Compound & Functional & Unrelaxed work of separation [J/m²] \\
\hline
1L-Sb$_{2}$Te$_{3}$/rhodium ditelluride & ML-r2SCAN+rVV10 & 0.4 \\
monolayer MoSSe (S side down) on NbS2 & ML-r2SCAN+rVV10 & 0.3 \\
monolayer Sb2Te3 on Ag(100) & ML-r2SCAN+rVV10 & 0.9 \\
1L-α-In$_{2}$Se$_{3}$ (tetrahedral indium down)/tantalum nitride (110) & ML-r2SCAN+rVV10 & 4.7 \\
1L-arsenene/tantalum(110) & ML-r2SCAN+rVV10 & 3.2 \\
monolayer MoSSe (Se side down) on PdTe2 & ML-r2SCAN+rVV10 & 0.3 \\
1L-MoTe$_{2}$/PdBi$_{2}$ & ML-r2SCAN+rVV10 & 0.3 \\
1L-InSe/lead(111) & ML-r2SCAN+rVV10 & 0.4 \\
1L-InSe/dicalcium nitride & ML-r2SCAN+rVV10 & 2.4 \\
1L-Bi$_{2}$Te$_{3}$/indium(001) & ML-r2SCAN+rVV10 & 0.4 \\
1L-ZrSe$_{3}$/aluminum(110) & ML-r2SCAN+rVV10 & 1.3 \\
1L-HfS$_{2}$/titanium carbide (100) & ML-r2SCAN+rVV10 & 0.5 \\
1L-GaS/HfSiS & ML-r2SCAN+rVV10 & 0.3 \\
1L-PdSe$_{2}$/zirconium carbide (100) & ML-r2SCAN+rVV10 & 1.3 \\
1L-BiOCl/hafnium ditelluride & ML-r2SCAN+rVV10 & 0.2 \\
1L-WS$_{2}$/antimony(01-12) & ML-r2SCAN+rVV10 & 0.3 \\